Crystal, Method, Remark, Gravimetric density [g/cc]
amorphous Ti67Zr33 oxide, ML-r2SCAN+rVV10, a learned potential made the glass, 4.50